Estimates from a network trained on simulations for real and hypothetical materials.

S-As-Si-Se glass (26 at.% As, 22 at.% Si and 22 at.% Se, balance S) was studied in ML-r2SCAN+D3 (remark: a learned potential made the glass), where its E$_{form}$ equals -0.31 eV/atom.